Please note that all values here are machine-learned estimates of the indicated method's results, not actual calculations or measurements. Some random noise has been added.

Our surrogate r2SCAN estimate of the relaxed separation energy per unit area for W(110)/rock salt-structured MgO(001) with 1.0e15 Si atoms per square centimetre between film and substrate (remark: not checked against measurements) is 0.4 J m-2.
Modelling the Rh(001)/fluorite-structured CaF2(111) junction incorporating P impurities at 3.0e14 cm⁻² (remark: this method failed a lab check: a work of adhesion's change between two substrates) with surrogate r²SCAN+rVV10, one finds that the work of separation (relaxed, with the impurity staying on whichever surface gives the lower energy) is 0.31 J m-2.
In surrogate r²SCAN+rVV10, the film-substrate work of separation (including relaxation, with the impurity remaining on the surface where it is more stable) associated with the interface between W(110) and Co-terminated FeSi-structured CoSi(111) containing F at an areal density of 3.0 nm^-2 (remark: this method has passed no lab check, and failed one on pairs that react) is 2.9 J m-2.
Based on surrogate r²SCAN+rVV10, the relaxed work of separation (cost per unit area of detaching the film, with the impurity on the more favourable face) for W(110) deposited over S at 0.82 monolayer coverage on fluorite-structured CaF2(111) (remark: this method failed a lab check: a work of adhesion's change between two substrates) is estimated at 0.3 J m-2.
With surrogate r2SCAN, the relaxed work of adhesion for a layer of Pd(111) on a substrate of Pt-terminated delafossite-structured PtCoO2(0001) with 6.3 atoms of H per square nanometre sandwiched between them (remark: not checked against measurements) is about 2.9 J m-2.
Next is the Au(001)/CrB-structured VB(111) interface after the addition of 3.8 atoms of Si per square nanometre (remark: this method has passed no lab check, and failed one on pairs that react), where surrogate r²SCAN+rVV10 puts the work of separation at 2.7 J m-2.
Q: What is the surrogate r²SCAN+rVV10 work of separation (relaxed, with the impurity staying on whichever surface gives the lower energy) for Al3Sc(111) bonded to TiSi2(111) (C49 type) with H at an areal density of 12.6 nm^-2 in between (remark: this method has passed no lab check, and failed one on pairs that react)? A: 1.00 J m-2.
